Machine-learning estimates, not calculations

## wurtzite GaN (space group P63mc), Li_i-Ni_i complex
estimated HSE06 results
pair binding energy (Li_i(+1) + Ni_i(0) → Li_i–Ni_i(+1)): 0.22 eV

## hafnon (HfSiO4), Ba_Hf-Zn_Si complex
surrogate HSE06 results
complex binding energy, Ba_Hf(-2) + Zn_Si(-2) → Ba_Hf–Zn_Si(-4): -1.36 eV

## cubic ZnSe, nearest-neighbour pair of the Cd_Zn substitutional defect and interstitial Cu
ML-estimated HSE06 results
reaction energy gain for Cd_Zn(0) + Cu_i(+1) → Cd_Zn–Cu_i(+1): 0.16 eV

## TiO2, interstitial As atoms in the +1 charge state, rutile
ML-estimated HSE06 results
diffusion barrier: 0.93 eV

## InGaZnO4 (space group P2/m), substitutional Sn on the Zn sublattice beside As replacing a Ga atom, an ordered alloy
estimated HSE06 results
neutral-state association energy: 0.17 eV

## silicon, Pd_Si substitution next to a manganese atom at an interstitial site
ML-estimated HSE06 results
charge-conserving binding energy for Pd_Si(0) + Mn_i(+2) → Pd_Si–Mn_i(+2): 0.93 eV

## orthorhombic Si2N2O, single La atom replacing Si immediately neighbouring P on the Si sublattice
ML-HSE06 results
stabilization energy of the pair in La_Si(-1) + P_Si(+1) → La_Si–P_Si(0): 1.25 eV

## c-BN, Br substituting for N in the first coordination shell of Na substituting for B
ML-predicted HSE06 results
neutral complex dissociation energy: 9.68 eV